Surrogate-model predictions

We ran ML-predicted r²SCAN on Nb$_{i}$ diffusion in monoclinic zirconium dioxide (space group P2$_{1}$/c, monoclinic) (q=+5) and found that its migration barrier is 2.21 eV.
When Co$_{i}$ diffusion in bixbyite yttria (space group Ia-3, cubic) (q=0) is calculated with ML-r²SCAN, the migration barrier is 0.76 eV.